According to ML-r2SCAN, RhAuSb$_{4}$ [P2$_{1}$/c] has a plasma frequency of 2.20 eV.
According to ML-r2SCAN, TiV2Ga [P3m1] has a plasma frequency of 2.35 eV.
According to ML-r2SCAN, Fe$_{47}$Co$_{28}$B$_{25}$ glass (remark: a learned potential made the glass; the modulus is about 15% above a fully relaxed glass's) has a Young's modulus of 191 GPa.
According to ML-r2SCAN+U, CoVO$_{3}$ [P-1] has a hole mass of 9.1 m_e.